Estimates, from a fitted model

Columns: ML-estimated atomic volume [Å^3]; ML-estimated linear thermal expansivity [10⁻⁶/K]; ML-estimated formation enthalpy [eV/atom]; ML-estimated Young's modulus [GPa]; ML-estimated melting temperature [kelvins]
Ba5HSClBrO3: 25 18.2 -2.65 52 1418
IrC5H4IS2N2: 15.6 21.8 -0.01 20 625
H4K0.9Li0.1O9P2Pt: 11.5 22.8 -1.74 47 774
Lu12Zn3Ga3Pd3Rh: 22 12.7 -0.67 100 1312
TiPH9C2Cl2O5 (P21/c): 11.1 23.1 -1.11 26 470
Be3Fe2Si6O18: 11.3 2.3 -2.87 170 1652
Mn2AsH19SO18: 9.1 22.6 -1.26 32 545
hexagonal GdHg2 (P6/mmm, #191): 24 19.4 -0.53 73 1283